ML estimates for real and hypothetical materials (not calculations)

compound, space group, case, method, remark, ε(0/+) − Ev [eV]
BaBi2O4, C2/m, F on O's site, ML-HSE06, further charges may be stable, 3.43
trigonal AlGeP, P3m1, gold substitutional on phosphorus, ML-r²SCAN with HSE06 band edges, further charges may be stable, 0.21
LaYS2F2, P63mc, B on La's site, ML-DD-RSH-CAM, further charges may be stable, 1.14
tetragonal As2SSr4, I4/mmm, native strontium interstitial, ML-HSE06, further charges may be stable, 1.73